Predictions of a model fitted to DFT for materials that may not exist (not first-principles results):

[ML-r2SCAN+rVV10] SnGa₂Cl₈ (tin gallium chloride) in C2/m, No. 12: highest zone-center longitudinal optical phonon frequency = 411 cm-1